Rough figures, taken from calculations and perturbed at random.

The approximate r²SCAN value of the metastable (-1/0) acceptor level above the valence band for Hf vacancy in HfSiO4 (I41/amd) is about 0.72 eV.
Evaluating the metastable (+4/+5) transition level above the valence band for the complex formed by substitutional lanthanum on the hafnium site and substitutional carbon on the oxygen site (La_Hf–C_O) in polar orthorhombic hafnium(IV) oxide (Pca21) (remark: the host may rearrange around C_O–La_Hf(+5); C_O–La_Hf(+5) may not be converged) with approximate HSE gives 3.0 eV.
In approximate r²SCAN, the metastable (0/+1) donor level above the valence band associated with F on O's site next to a vacancy of Y in cubic Y2O3 (Ia-3) (remark: the host may rearrange around F_O–v_Y(+1)) is 0.5 eV.
The value we adopt for the approximate HSE metastable (0/+1) donor level above the valence band of the complex formed by the oxygen vacancy and substitutional copper on the zinc site (V_O–Cu_Zn) in wurtzite zinc monoxide is 1.7 eV.
